## LaBi₂IrOs₆O₂₀ [P4/mmm]
ML-r2SCAN meta-GGA results
unscreened plasma energy of free electrons: 2.3 eV

## CoPt₄Zn intermetallic [P4/mmm]
ML-r2SCAN meta-GGA results
rms Fermi velocity: 6.8 ×10⁵ m/s

## SbInSe₃ [Pm]
ML-r2SCAN+rVV10 and r2SCAN results
largest longitudinal d: 37 pC/N

## V₈Ga₄Ge₇Au [P6/mmm]
ML-r2SCAN meta-GGA results
density: 7.7 g/cm³

## Zn₃TeSe₂O₄ [P2₁]
ML-r2SCAN meta-GGA results
electron polaron mass: 0.7 m_e

## TiAlRhIr [Cmc21]
ML-r2SCAN meta-GGA results
spin polarisation at Fermi level: 31 %

## RhPt2Co2 [R-3m]
ML-r2SCAN meta-GGA results
plasmonic quality −ε1/ε2 at 633 nm: 0.6

## Pm-3m SrTiO3(110) on I-42d CaGeN2(110)
ML-r2SCAN+rVV10 with HSE06 band edges results
conduction offset (film less substrate): -2.6 eV

## Cu2Hg3Cl8 [C2/m]
ML-r2SCAN + SOC results
valence spin splitting coefficient α: 0.000 eV Å

## Sc6In2Cu7IrPd8 [Pmmn]
ML-r2SCAN meta-GGA results
resistivity times mean free path along worst axis: 29 ×10⁻¹⁶ Ω m²

## cadmium chromium oxide (CdCrO₄) [P2₁/c]
ML-r2SCAN meta-GGA results
r2SCAN gap without the coupling: 2.5 eV

## sodium thallium rubidium fluoride (Na₂TlRbF₆) [R3]
ML-r2SCAN shifted to the HSE06 gap results
refractive index at 589 nm: 1.5